Within ML-r2SCAN+rVV10, AgMg$_2$ScSe$_4$ (Cm, No. 8) is found to have a κ$_L$ (avg., isotopically pure, 300 K, r2SCAN-BTE) of 1.05 W/m-K.
Within ML-DFT-r2SCAN, Ba2TaN3 (Cmc21) (at 300 K) is found to have a lattice contribution to thermal conductivity in the isotopically pure limit of 2.89 W/m-K.